Estimated by a model fitted to DFT

ML-r2SCAN+rVV10 predicts that Pm-3m Cu3Au(111) on P-6c2 BaTiSi3O9(0001) (remark: this method failed a lab check: work of separation) has a W_sep of 1 J/m2.